Output of a DFT surrogate for materials that may not exist

1. HfMg₂TiNb₂ (P4/nmm, no. 129): ML-DFT-r2SCAN plasma frequency ωp 3.76 eV
2. InAlTeO₆ (P3̄1c, no. 163): ML-DFT-r2SCAN static dielectric constant 10.4